Output of a DFT surrogate for real and hypothetical materials (not first-principles results)

When triclinic Sc-Zr-Ni-Al compound ScZrNiAl (P1) is calculated with ML-r2SCAN, the energy of formation is -0.47 eV per atom.

When orthorhombic Au-In-Al compound Au8In2Al (Immm) is calculated with ML-r2SCAN, the energy of formation is -0.17 eV per atom.

We ran ML-HSE06 on tetragonal LiCd2NdS4 (lithium cadmium neodymium sulfide) (I-4) and found that its energy of formation is -1.31 eV per atom.

We ran ML-r²SCAN+U on Mn5V5P8Ru3O46 (P21/m) and found that its energy of formation is -2.18 eV per atom.